Estimated by a model fitted to DFT

Task: estimate the ML-predicted r²SCAN result for diffusion of N-site C via N vacancies in orthorhombic Si$_2$N$_2$O (space group Cmc2$_1$) (q = +2).
Answer: migration barrier 3.98 eV

Task: estimate the ML-estimated r²SCAN result for migration of the Ar interstitial in CdTe (q = 0).
Answer: migration barrier 0.75 eV

Q: What does ML-r²SCAN give for migration of the Au interstitial in orthorhombic YF$_3$ (space group Pnma) (q = +3)?
A: The migration barrier is 2.01 eV.

Q: What does ML-HSE give for migration of the As interstitial in monoclinic ZrO$_2$ (space group P2$_1$/c) (q = +3)?
A: The migration barrier is 3.03 eV.

Q: What does ML-r²SCAN give for Zn migration by the interstitial mechanism in Si3N4 (space group P63/m) (β-phase, charge 0)?
A: The migration barrier is 0.1 eV.

Q: What does ML-r²SCAN give for migration of the Ba interstitial in GaP (q = +2)?
A: The migration barrier is 1.35 eV.

Task: estimate the estimated HSE result for migration of the Cu interstitial in ordered ferroelectric HfZrO$_4$ (space group Pc) (q = +1).
Answer: migration barrier 1.19 eV

Task: estimate the ML-r²SCAN result for migration of the Nb interstitial in fluorite-type CaF$_2$ (space group Fm-3m) (q = +5).
Answer: migration barrier 3 eV

Q: What does ML-predicted HSE give for O migration by the interstitial mechanism in AlN (space group P63mc) (wurtzite, charge +2)?
A: The migration barrier is 2.35 eV.

Task: estimate the ML-r²SCAN result for migration of the B interstitial in bixbyite Y$_2$O$_3$ (space group Ia-3) (q = -1).
Answer: migration barrier 1.75 eV

Q: What does ML-r²SCAN give for migration of the Br interstitial in tetragonal SnO (space group P4/nmm) (q = +1)?
A: The migration barrier is 0.68 eV.

Q: What does estimated r²SCAN give for diffusion of Au-site Ga via Au vacancies in Au?
A: The migration barrier is 0.43 eV.

Q: What does surrogate r²SCAN give for diffusion of Si-site Ta via Si vacancies in Si (q = -2)?
A: The migration barrier is 1.96 eV.

Q: What does estimated HSE give for diffusion of O-site Cl via O vacancies in wurtzite BeO (space group P6$_3$mc) (q = -1)?
A: The migration barrier is 5.68 eV.

Task: estimate the ML-r²SCAN result for Sb migration by the interstitial mechanism in Ge (space group Fd-3m) (diamond-cubic, charge -1).
Answer: migration barrier 0.87 eV

Q: What does ML-r²SCAN give for diffusion of Ta-site Ga via Ta vacancies in bcc Ta (space group Im-3m)?
A: The migration barrier is 0.94 eV.

Q: What does estimated r²SCAN give for migration of the vanadium interstitial in ordered zinc-blende SiGe (space group F-43m) (q = 0)?
A: The migration barrier is 1.32 eV.

Task: estimate the ML-predicted r²SCAN result for diffusion of Nb-site Ge via Nb vacancies in Nb.
Answer: migration barrier 1 eV

Q: What does ML-r²SCAN give for migration of the Au interstitial in rhombohedral LaAlO$_3$ (space group R-3c) (q = +3)?
A: The migration barrier is 2.51 eV.

Q: What does estimated r²SCAN give for diffusion of Zr-site vanadium via Zr vacancies in rock-salt ZrN (space group Fm-3m)?
A: The migration barrier is 3.95 eV.

Task: estimate the estimated r²SCAN result for migration of the Se interstitial in β-Ga$_2$O$_3$ (space group C2/m) (q = +2).
Answer: migration barrier 0.66 eV

Q: What does estimated r²SCAN give for diffusion of B-site Mn via B vacancies in zinc-blende BAs (space group F-43m) (q = 0)?
A: The migration barrier is 3.54 eV.

Q: What does ML-r²SCAN give for migration of the Cr interstitial in monoclinic HfO$_2$ (space group P2$_1$/c) (q = 0)?
A: The migration barrier is 2.65 eV.

Task: estimate the ML-HSE result for diffusion of C-site S via C vacancies in 3C-SiC (space group F-43m) (q = +2).
Answer: migration barrier 5.35 eV